Machine-learning estimates, not calculations

According to ML-r2SCAN+rVV10, NbRh3(100) deposited on Mo2N(001) has a work of separation of 4.1 J/m².
According to ML-r2SCAN+rVV10, P-6m2 ZrTe(10-10) on Cmcm CaAg(111) has a work of separation of 1.1 J/m².
At the ML-r2SCAN+rVV10 level, Pn-3m SiC2N4(111) on R-3 CaSnO3(0001) shows a work of separation of 1.4 J/m².
According to ML-r2SCAN+rVV10, LaB6(111) deposited on CaSe(100) (remark: this method failed a lab check: work of separation) has a work of separation of 0.5 J/m².
At the ML-r2SCAN+rVV10 level, Pd3S(111) deposited on Ni(111) shows a work of separation of 3.1 J/m².
According to ML-r2SCAN+rVV10, the MnP-structured NiGe(111)/Na(110) interface (remark: this method has passed no lab check, and failed one on pairs that react) has a work of separation of 1.3 J/m².
At the ML-r2SCAN+rVV10 level, PtSi(011) deposited on VNi3(001) shows a work of separation of 3.7 J/m².
At the ML-r2SCAN+rVV10 level, P63mc ZnS(10-10) [4H polytype] on Pnma ThS2(001) shows a work of separation of 0.7 J/m².
At the ML-r2SCAN+rVV10 level, LaSn3(111) deposited on Nb3Te(111) shows a work of separation of 2.6 J/m².
According to ML-r2SCAN+rVV10, Cmcm TiSi2(001) on Cmce P(010) (remark: this method failed a lab check: work of separation) has a work of separation of 0.7 J/m².
According to ML-r2SCAN+rVV10, Zn(0001) deposited on BeO(10-10) (remark: this method failed a lab check: work of separation) has a work of separation of 0.8 J/m².
At the ML-r2SCAN+rVV10 level, Mo3Si(100) deposited on rhombohedral Al2O3(01-12) (remark: this method failed a lab check: work of separation) shows a work of separation of 1.9 J/m².